## Sn(100) on Sr2TiO4(001) (K2NiF4 structure)
ML-r²SCAN+rVV10 with HSE06 band edges results
φ_Bn: 0.33 eV

## Cu(001)/LiF(110) (rock salt structure)
ML-r²SCAN+rVV10 with HSE06 band edges results
φ_Bn: 5.94 eV

## Cu3Au(111)/TiO2(110) (brookite structure)
ML-r²SCAN+rVV10 with HSE06 band edges results
φ_Bn: 0.43 eV

## Pb(001) on La2SiO5(100) (X1 oxyorthosilicate structure)
ML-r²SCAN+rVV10 with HSE06 band edges results
φ_Bn: 2.79 eV